Please note that all values here are machine-learned estimates of the indicated method's results, not actual calculations or measurements. Some random noise has been added.

The surrogate r2SCAN value of the segregation energy (negative when the best interface site is more stable than a site inside the semiconductor) for one Co atom in an interstitial position at the buried interface of amorphous SiO1.22N0.52-covered SiGe(001) (remark: an idealized interface; a learned potential made the glass) is 0.2 eV.
The predicted pair dissociation energy (energy needed to split the neutral pair into isolated neutral defects) for the C_W substitutional defect and Br occupying one S site side by side in WS2 (P63/mmc), using surrogate HSE06, is 1.65 eV.
Going by surrogate r2SCAN, the segregation energy (minimum dopant energy over interface sites minus its energy within the semiconductor) for a single S atom replacing Si at the junction of TiAl3 and Si(001) (remark: an idealized interface) should be -1.86 eV.
Applied to the Be(0001)-on-rutile-type MgF2(101) interface carrying C at 8.9 atoms per nm² (remark: this method failed a lab check: a work of adhesion's change between two substrates), surrogate r2SCAN+rVV10 gives the work of separation (relaxed separated slabs minus the joined interface, per unit area, with the impurity on its preferred side) as 1.2 J/m².
For Mg on the Al sublattice in the first coordination shell of one Zn atom in an interstitial position in wurtzite AlN, the pair dissociation energy (energy needed to split the neutral pair into isolated neutral defects) at the surrogate HSE06 level of theory is about 5.2 eV.
Here the work of separation for In(101)/N-ended ε-Fe2N-type Ta2N(-12-11) with 8.8 atoms/nm² of Si between film and substrate (remark: not checked against measurements) is given by surrogate r2SCAN as 0.7 J/m2.
The surrogate HSE06 result for the pair binding energy (energy of the isolated neutral defects minus that of the neutral pair) of an extra Sc atom between lattice sites with one Ta atom in place of a host Zn atom as its nearest neighbour in ZnTe (F-43m) is 1.44 eV.
In this work, the attachment energy (one extra neutral interstitial joining a neutral cluster, positive if bound) for the defect in silicon made by adding one Ni atom in an interstitial position to a vacancy with four Sb on neighbouring lattice sites at the surrogate HSE06 level is 2.01 eV.
The total binding energy (energy released on assembling the neutral cluster from isolated neutral defects) for a monovacancy with one Bi and three N substituted in its first shell in silicon, according to surrogate HSE06, is 9.6 eV.
For the interface between Al3Sc(111) and rutile-type MgF2(110) containing 1.3e15 C atoms per square centimetre (remark: not checked against measurements), the surrogate r2SCAN work of separation after relaxation is about 0.9 J/m².
According to surrogate HSE06, the neutral-state binding energy for a pair of adjacent defects in SiGe, ordered as zinc blende (the real alloy is random) comprising Hf substituting for Si and substitutional Be on the Ge site equals 0.9 eV.
